Machine-learning estimates, not calculations

α-Al2O3, first-neighbour pair formed by substitutional Ta on the Al site and Sc on the Al sublattice
functional: ML-estimated HSE06
remark: shallow levels aren't counted
E(-1/-2) − E_VBM: 7.37 eV

HfO2 [Pca21], nearest-neighbour pair of the Ti_Hf substitutional defect and Na at a site normally held by Hf
functional: ML-HSE06
binding energy (positive if they attract) (Na_Hf(-3) + Ti_Hf(-2) → Na_Hf–Ti_Hf(-5)): -0.89 eV

SiC [P63mc], Fe_Si–V_Si pair [+3], 4H
functional: ML-estimated r2SCAN
migration barrier: 5.16 eV